Au1 Nb6 V1 [Cmmm] was studied in ML-PBEsol+SOC, where its bulk resistivity at room temperature equals 38.9 μΩ·cm.